# Values estimated by a neural network for materials that may not exist

Crystal; Theory; Remark; Result
Si0.90625Sn0.09375/Si0.03125Ge0.96875 on GaAs(110); ML-HSE06+SOC; this method failed a lab check; conduction band discontinuity ΔE_c (positive if higher in Si0.03125Ge0.96875) 0.33 eV
Al0.5625Ga0.4375As0.9375Sb0.0625/Al0.375In0.625As heterostructure on InP(001); ML-HSE06+SOC; this method failed a lab check; conduction band discontinuity ΔE_c (positive if higher in In0.625Al0.375As) -0.39 eV
Ga0.6875In0.3125P/Ga0.875In0.125As heterostructure on GaAs(001); ML-HSE06+SOC; this method failed a lab check; conduction band discontinuity ΔE_c (positive if higher in In0.125Ga0.875As) -0.41 eV
GaSb0.625P0.375/AlSb0.375P0.625 heterostructure on GaAs(001); ML-HSE06+SOC; this method failed a lab check; conduction band discontinuity ΔE_c (positive if higher in AlP0.625Sb0.375) -0.35 eV
Zn0.5625Mg0.4375Se0.0625Te0.9375/InAs on GaSb(001); ML-HSE06+SOC; this method failed a lab check; conduction band discontinuity ΔE_c (positive if higher in InAs) -1.58 eV
In0.625Al0.1875Ga0.1875As/In0.3125Al0.0625Ga0.625As0.8125P0.1875 heterostructure on InP(001); ML-HSE06+SOC; this method failed a lab check; conduction band discontinuity ΔE_c (positive if higher in In0.3125Al0.0625Ga0.625As0.8125P0.1875) 0.07 eV
Al0.125Ga0.875As/AlAs0.0625P0.9375 on In0.25Al0.75P(001); ML-HSE06+SOC; this method failed a lab check; conduction band discontinuity ΔE_c (positive if higher in AlAs0.0625P0.9375) -0.49 eV
InP0.5As0.5/GaSb0.6875As0.3125 heterostructure on InP0.8125Sb0.1875(001); ML-HSE06+SOC; this method failed a lab check; conduction band discontinuity ΔE_c (positive if higher in GaAs0.3125Sb0.6875) 0.37 eV
GaP0.375Sb0.625/InAs0.6875Sb0.3125 on InP(001); ML-HSE06+SOC; this method failed a lab check; conduction band discontinuity ΔE_c (positive if higher in InAs0.6875Sb0.3125) -0.74 eV
Al0.375Ga0.625N/In0.3125Al0.1875Ga0.5N on AlN(0001); ML-HSE06+SOC; this method failed a lab check; conduction band discontinuity ΔE_c (positive if higher in In0.3125Al0.1875Ga0.5N) -1.13 eV
CdSe0.1875Te0.8125/InSb on InSb(001); ML-HSE06+SOC; this method failed a lab check; conduction band discontinuity ΔE_c (positive if higher in InSb) -0.30 eV
Mg0.9375Hg0.0625Se/Al0.4375In0.5625P heterostructure on GaAs(001); ML-HSE06+SOC; this method failed a lab check; conduction band discontinuity ΔE_c (positive if higher in In0.5625Al0.4375P) 0.07 eV
Ge0.09375Si0.90625/Al0.5Ga0.5As0.4375P0.5625 heterostructure on Si(001); ML-HSE06+SOC; this method failed a lab check; conduction band discontinuity ΔE_c (positive if higher in Al0.5Ga0.5As0.4375P0.5625) 0.28 eV
Ge0.78125Si0.21875/Ge0.28125Si0.71875 heterostructure on Si0.21875Ge0.78125(110); ML-HSE06+SOC; this method failed a lab check; conduction band discontinuity ΔE_c (positive if higher in Si0.71875Ge0.28125) -0.30 eV
Ga0.25In0.75As/Al0.5In0.5P heterostructure on GaAs(001); ML-HSE06+SOC; this method failed a lab check; conduction band discontinuity ΔE_c (positive if higher in In0.5Al0.5P) 0.70 eV
Al0.5Ga0.5N/Mg0.375Zn0.625O on Al0.5Ga0.5N(10−10); ML-HSE06+SOC; this method failed a lab check; conduction band discontinuity ΔE_c (positive if higher in Mg0.375Zn0.625O) -0.47 eV
In0.0625Al0.75Ga0.1875Sb/GaSb heterostructure on GaAs(110); ML-HSE06+SOC; this method failed a lab check; conduction band discontinuity ΔE_c (positive if higher in GaSb) 0.27 eV
Ga0.3125In0.6875As/InAs heterostructure on InP(110); ML-HSE06+SOC; this method failed a lab check; conduction band discontinuity ΔE_c (positive if higher in InAs) -0.03 eV
AlAs/Ga0.5Al0.5As heterostructure on GaAs(110); ML-HSE06+SOC; this method failed a lab check; conduction band discontinuity ΔE_c (positive if higher in Al0.5Ga0.5As) 0.27 eV
Ga0.5In0.5As/In0.3125Al0.25Ga0.4375As0.75Sb0.25 heterostructure on GaAs(110); ML-HSE06+SOC; this method failed a lab check; conduction band discontinuity ΔE_c (positive if higher in In0.3125Al0.25Ga0.4375As0.75Sb0.25) 0.29 eV
GaP0.625Sb0.375/In0.3125Al0.6875Sb on InP(001); ML-HSE06+SOC; this method failed a lab check; conduction band discontinuity ΔE_c (positive if higher in In0.3125Al0.6875Sb) 0.24 eV
Cd0.8125Zn0.1875Te/Cd0.1875Zn0.8125Te heterostructure on Zn0.5Cd0.5Te(001); ML-HSE06+SOC; this method failed a lab check; conduction band discontinuity ΔE_c (positive if higher in Zn0.8125Cd0.1875Te) 0.32 eV
In0.4375Al0.3125Ga0.25As/In0.1875Al0.8125As0.375Sb0.625 heterostructure on ZnTe(001); ML-HSE06+SOC; this method failed a lab check; conduction band discontinuity ΔE_c (positive if higher in In0.1875Al0.8125As0.375Sb0.625) 0.88 eV
In0.875Al0.125P0.9375Sb0.0625/Zn0.3125Cd0.1875Mg0.5Se heterostructure on In0.375Ga0.625As(001); ML-HSE06+SOC; this method failed a lab check; conduction band discontinuity ΔE_c (positive if higher in Zn0.3125Cd0.1875Mg0.5Se) 0.23 eV